Machine-learning estimates, not calculations

alpha-quartz SiO2 (P3221, no. 154), C_{i}–N_{O} center; ML-predicted HSE; E_b (N_{O}^{-} + C_{i}^{0} -> (N_{O}–C_{i})^{-}, energy released on pairing) 1.4 eV
β-Si3N4, Zr_{Si}–Sr_{Si} center; ML-HSE; E_b (neutral defects, energy released on pairing) 0.65 eV
theta-Al2O3, Ga_{Al}–C_{O} center; ML-HSE; E_b (C_{O}^{2+} + Ga_{Al}^{0} -> (C_{O}–Ga_{Al})^{2+}, energy released on pairing) 0.24 eV
A-type La2O3, Sr_{La}–B_{La} center; ML-predicted HSE; E_b (B_{La}^{2-} + Sr_{La}^{-} -> (B_{La}–Sr_{La})^{3-}, energy released on pairing) 0 eV
hexagonal BeO (P63mc, no. 186), diffusion of interstitial Re, wurtzite, 3+ charge state; ML-estimated r²SCAN; migration barrier 2.56 eV
rutile SnO2, N_{i}–C_{i} center; ML-HSE; E_b (Fermi energy at the valence band edge, energy released on pairing) -2.23 eV
HfO2 (Pca21), W on Hf's site next to interstitial O; ML-HSE (remark: shallow levels aren't counted); (3−/5−) transition level above the valence band 5.3 eV
HfSiO4 (I41/amd), interstitial Cu next to interstitial N; ML-predicted HSE; E_b (Cu_{i}^{+} + N_{i}^{2-} -> (Cu_{i}–N_{i})^{-}, energy released on pairing) 1.64 eV
zincblende CdTe, Ca_{Cd}–As_{Te} center; ML-predicted HSE; E_b (As_{Te}^{-} + Ca_{Cd}^{0} -> (As_{Te}–Ca_{Cd})^{-}, energy released on pairing) 0.18 eV
ZnO (P63mc), Zr migration by the vacancy mechanism, wurtzite, on Zn's site, paired with a vacancy of Zn, charge 0; ML-estimated r²SCAN; migration barrier 1.44 eV
monoclinic ZrO2 (P21/c, no. 14), Zr_{i}–Li_{Zr} center; ML-estimated HSE; E_b (Li_{Zr}^{3-} + Zr_{i}^{2+} -> (Li_{Zr}–Zr_{i})^{-}, energy released on pairing) 2.6 eV
rutile GeO2 (P42/mnm, no. 136), Cu_{i}–N_{O} center; ML-estimated HSE; E_b (N_{O}^{0} + Cu_{i}^{2+} -> (N_{O}–Cu_{i})^{2+}, energy released on pairing) 0.43 eV
bixbyite In2O3 (Ia-3), Ca on In's site next to Na on In's site; ML-estimated HSE (remark: shallow levels aren't counted); acceptor ionization energy (0/−) 1.16 eV
HfZrO4 (Pc), As on Hf's site next to interstitial F, an ordered alloy; surrogate HSE (remark: shallow levels aren't counted); (2−/4−) transition level above the valence band 4.89 eV
3C-SiC (F-43m), Br on Si's site next to a vacancy of Si; ML-estimated HSE; E_b (Br_{Si}^{0} + V_{Si}^{-} -> (Br_{Si}–V_{Si})^{-}, energy released on pairing) 1.75 eV
cubic Y2O3 (Ia-3, no. 206), H_{i}–Cl_{i} center; surrogate HSE (remark: shallow levels aren't counted); (+/0) donor level above the valence band 2.15 eV
zinc-blende GaAs (F-43m), Ba on Ga's site next to Cl on As's site; ML-HSE; E_b (neutral defects, energy released on pairing) 1.92 eV
cubic C (Fd-3m, no. 227), diffusion of interstitial Zr, diamond-cubic, 2+ charge state; ML-estimated r²SCAN; migration barrier 2.81 eV
monoclinic Ga2O3, Zn_{Ga}–Ba_{Ga} center; surrogate HSE (remark: shallow levels aren't counted); donor ionization energy (+/0) 3.4 eV
monoclinic InGaZnO4 (P2/m, no. 10), La_{In}–Ga_{Zn} center, an ordered alloy; ML-predicted HSE; E_b (Ga_{Zn}^{+} + La_{In}^{0} -> (Ga_{Zn}–La_{In})^{+}, energy released on pairing) 0.05 eV
c-BN, O_{i}–Y_{B} center; surrogate HSE (remark: shallow levels aren't counted); (0/2−) transition level above the valence band 4.07 eV
anatase TiO2, Ti_{i}–I_{O} center; ML-predicted HSE; E_b (I_{O}^{3+} + Ti_{i}^{4+} -> (I_{O}–Ti_{i})^{7+}, energy released on pairing) -1.13 eV
zincblende SiGe, Zn_{Ge}–B_{Si} center, an ordered alloy; ML-predicted HSE; E_b (B_{Si}^{-} + Zn_{Ge}^{2-} + 2 h⁺ -> (B_{Si}–Zn_{Ge})^{-}, energy released on pairing) -0.23 eV
wurtzite GaN (P63mc, no. 186), Ga_{i}–Fe_{i} center; ML-HSE; E_b (Fe_{i}^{0} + Ga_{i}^{+} -> (Fe_{i}–Ga_{i})^{+}, energy released on pairing) 0.83 eV
hexagonal Ti (P63/mmc, no. 194), diffusion of the P_{Ti}-V_{Ti} complex, hcp; surrogate r²SCAN; migration barrier 1.14 eV
bixbyite Sc2O3, Cu_{i}–F_{O} center; ML-estimated HSE; E_b (F_{O}^{+} + Cu_{i}^{+} -> (F_{O}–Cu_{i})^{2+}, energy released on pairing) -0.12 eV
ZnS (F-43m), vanadium migration by the interstitial mechanism, zinc-blende, charge 0; surrogate r²SCAN; migration barrier 1.05 eV
hexagonal WSe2 (P63/mmc, no. 194), diffusion of interstitial Zr, bulk 2H, 1+ charge state; surrogate r²SCAN; migration barrier 1.73 eV
zinc-blende AlAs (F-43m), Te on As's site next to Zr on Al's site; ML-predicted HSE; E_b (neutral defects, energy released on pairing) 0.85 eV
cubic ZnTe, Si_{Zn}–C_{Te} center; ML-HSE (remark: shallow levels aren't counted); (0/2−) transition level above the valence band 1.85 eV
wurtzite AlN (P63mc, no. 186), Li_{Al}–As_{N} center; ML-estimated HSE; E_b (As_{N}^{2+} + Li_{Al}^{+} -> (As_{N}–Li_{Al})^{3+}, energy released on pairing) 5.17 eV
Cu2O (Pn-3m), Ca migration by the interstitial mechanism, cuprite, charge +2; ML-predicted r²SCAN; migration barrier 0.33 eV